A fitted model's guesses for known or invented materials (not first-principles results)

When the GaN–Mg$_{0.9}$Ti$_{0.1}$O$_{1.1}$ interface is calculated with ML-r2SCAN with hybrid band edges (remark: a learned potential made the glass; this method failed a lab check), the conduction band offset ΔE$_{c}$ (positive if lower in GaN) is 1.26 eV.
We ran ML-r2SCAN on a Hf$_{3}$Ge$_{2}$ contact to c-BN (110) and found that its interface energy E$_{int}$ is 3.12 J/m^2.
When Pd2Ag2Al [I4/mmm] is calculated with ML-r2SCAN, the estimated E$_{gap}$ is 0.00 eV.
We ran ML-r2SCAN on the (100) surface of HfOF [P21/c] and found that its work function φ is 3.39 eV.
We ran ML-r2SCAN+rVV10 with HSE06 band edges on the F$\bar{4}$3m AlP (100)/Pnma LaLuO$_{3}$ (100) interface and found that its valence band offset ΔE$_{v}$ (positive if lower in LaLuO$_{3}$) is 2.41 eV.
When the In$_{x}$Al$_{1-x}$As (x = 0.5625)/Cd$_{x}$Mg$_{1-x}$S (x = 0.6875) heterojunction on a (001) GaP$_{0.1875}$Sb$_{0.8125}$ substrate is calculated with ML-HSE06 + SOC (remark: this method failed a lab check), the conduction band offset ΔE$_{c}$ (positive if lower in In$_{0.5625}$Al$_{0.4375}$As) is -0.04 eV.
We ran ML-r2SCAN on ScFeNiP$_{2}$ [I$\bar{4}$m2] and found that its free-carrier plasma frequency is 3.35 eV.
We ran ML-r2SCAN+rVV10 on PbTiSnO$_{6}$ [P2$_{1}$/c] and found that its enthalpy of formation is -2.10 eV atom⁻¹.
When the point defect Cr$_{Dy}$ in cubic dysprosium sesquioxide is calculated with ML-HSE06 (remark: further charges may be stable; 4f levels left out), the trap level E$_{t}$ − E$_{v}$ (0/+) is 1.31 eV.
We ran ML-HSE06 on the point defect Be$_{B}$ in Ba$_{3}$(BO$_{3}$)As [P6$_{3}$/mmc] (remark: further charges may be stable) and found that its trap level E$_{t}$ − E$_{v}$ (-/0) is 0.02 eV.
We ran ML-r2SCAN on Al$_{2}$O$_{3}$ covered by largely disordered HfRu, with 2 interfacial O atoms per nm² (remark: a learned potential made the glass) and found that its work per unit area to separate the interface without relaxation is 3.69 J/m^2.
When NbPd3 on Si(001), with segregated La is calculated with ML-r2SCAN, the interface energy E$_{int}$ is -0.28 J/m^2.
We ran ML-HSE06 + SOC on the Al$_{x}$Ga$_{1-x}$N (x = 0.1875)/In$_{0.0625}$Al$_{0.6875}$Ga$_{0.25}$N heterojunction on a (0001) Al$_{0.1875}$Ga$_{0.8125}$N substrate (remark: this method failed a lab check) and found that its valence band offset ΔE$_{v}$ (positive if lower in In$_{0.0625}$Al$_{0.6875}$Ga$_{0.25}$N) is 0.27 eV.
When the In$_{0.8125}$Ga$_{0.1875}$As$_{0.6875}$P$_{0.3125}$/Si$_{0.25}$Ge$_{0.625}$Sn$_{0.125}$ heterojunction on a (001) Si substrate is calculated with ML-HSE06 + SOC (remark: this method failed a lab check), the valence band offset ΔE$_{v}$ (positive if lower in Si$_{0.25}$Ge$_{0.625}$Sn$_{0.125}$) is -0.48 eV.
We ran ML-r2SCAN on a neutral Al vacancy in La3Ti32Al31Cr2In3 [I23] (Al-rich) and found that its formation energy is 1.98 eV.
When Fm$\bar{3}$m Al (110) on top of R$\bar{3}$m B$_{6}$P (10$\bar{1}$1) is calculated with ML-r2SCAN+rVV10 with HSE06 band edges (remark: this method failed a lab check), the E$_{c}$ − E$_{F}$ at the interface is 1.35 eV.
We ran ML-r2SCAN with HSE06 band edges on La5Si3 on GaAs(110) (remark: this method failed a lab check) and found that its E$_{c}$ − E$_{F}$ at the interface is 0.57 eV.
When the (10-10) surface of RbVCl3 [P63/mmc] is calculated with an ML model of the study of adsorption in HSE06+D4 (starting from r2SCAN+rVV10's structures), the CO adsorption energy (HSE06+D4) is -0.26 eV.
We ran ML-r2SCAN on the (10-11) surface of MnPt3 [P63/mmc] and found that its work function φ is 4.88 eV.
When a (110)-oriented GaHf$_{5}$N$_{8}$ surface [F$\bar{4}$3m] is calculated with ML-r2SCAN, the specific surface energy is 1.54 J/m^2.
When BaZrF6 [Cmme] is calculated with ML-r2SCAN+rVV10, averaged at 300 K, the ⟨m$_{h}$*⟩ is 5.4 m_e.
We ran ML-r2SCAN on Ru at infinite dilution in Rh (elemental rhodium) [Fm$\bar{3}$m] and found that its ΔH$_{sol}$ (elemental solute reference) is 0.11 eV.
When amorphous Mo86Hf14 oxide is calculated with ML-r2SCAN+rVV10 (remark: a learned potential made the glass), the density ρ is 5.02 g cm⁻³.
When amorphous Te68Si13Ti13Al6 oxide is calculated with ML-r2SCAN (remark: a learned potential made the glass), the static k value is 17.7.
When Sc3Hf on amorphous HfSiO4 with 7 O/nm² between them is calculated with ML-r2SCAN (remark: a learned potential made the glass), the work per unit area to separate the interface without relaxation is 2.48 J/m^2.
We ran ML-r2SCAN on SrNbAsO$_{6}$ [P312] (remark: without LO-TO splitting) and found that its ω$_{max}$(Γ) is 730 cm-1.
We ran ML-HSE06 on O vacancy in Zr3TiO8 [I-42m] (remark: further charges may be stable) and found that its trap level E$_{t}$ − E$_{v}$ (-/0) is 4.43 eV.
We ran ML-DD-RSH-CAM on the point defect Cl$_{Se}$ in ullmannite-type BiIrSe (remark: further charges may be stable) and found that its trap level E$_{t}$ − E$_{v}$ (0/+) is 1.06 eV.
When Ca2PdRh2Ge3 [R3m] is calculated with ML-r2SCAN, the free-carrier plasma frequency is 4.58 eV.
We ran ML-HSE06 on NaAlSi7Sb2 [P21/m] and found that its estimated E$_{gap}$ is 0.75 eV.
When the β-Al$_{1.25}$In$_{0.5}$Ga$_{0.25}$O$_{3}$/β-Al$_{x}$In$_{1-x}$GaO$_{3}$ (x = 0.5) heterojunction on a (001) β-Ga$_{2}$O$_{3}$ substrate is calculated with an ML model of a dielectric-dependent hybrid + SOC (remark: this method failed a lab check), the valence band offset ΔE$_{v}$ (positive if lower in β-Al$_{0.5}$In$_{0.5}$GaO$_{3}$) is -0.35 eV.
We ran ML-r2SCAN on a (101)-oriented ZnGaAlGeP$_{4}$ surface [P2$_{1}$] and found that its valence band maximum below the vacuum level is 5.53 eV.